Properties predicted by machine learning for real and hypothetical materials.

ML-r2SCAN+rVV10 gives Hf3ScAl2C2 (space group P3m1, no. 156) a shear modulus G of 101 GPa.